{"formula": "triclinic NaMnNb₂AgO₄F₆", "sg": "P1̄", "xc": "ML-r²SCAN shifted to the HSE06 gap", "double refraction for 589 nm light": 0.147}